Estimated by a model fitted to DFT

Crystal, Method, Remark, Interface separation energy [J/m2]
HfSi(210) on HfO2(010) (Pbca), estimated r²SCAN+rVV10, this method failed a lab check: work of separation, 1.78
ThRh3(100) on In(001), estimated r²SCAN+rVV10, -, 3.99